Crystal & Space group & Case & Theory & Remark & Result \\
\hline
Ir(001) on C(001) (diamond structure) & - & - & ML-r2SCAN+rVV10 with HSE06 band edges & - & φBn 4.47 eV \\
AuIr6Li3Sc2 & #71 & - & ML-rev-vdW-DF2 & - & formation energy -0.41 eV atom⁻¹ \\
TlB2TeO8 & Pmn21 & at 300 K & ML-r2SCAN+U & - & isotope-pure lattice thermal conductivity (LTC) 3.07 W/m-K \\
Bi2Sb4Te9 & #164 & - & ML-r2SCAN and r2SCAN+rVV10 & - & high-frequency relative permittivity 30.2 \\
ordered In0.5Ga1.5O3 & #2 & Sb substituting for Ga & ML-HSE06 & further charges may be stable & (0/1-) charge transition level above the VBM 3.93 eV \\
amorphous Se-Ge-Te (45 at.% Ge and 9 at.% Te, balance Se) & - & - & ML-r2SCAN+rVV10 & a learned potential made the glass & energy of formation ΔEf -0.11 eV atom⁻¹ \\
B2RuS2 & #127 & - & ML-r2SCAN & - & formation energy -0.21 eV atom⁻¹ \\
Ca8La6Mn5O24 & #19 & - & ML-r2SCAN+U & - & predicted band-gap energy 1.19 eV \\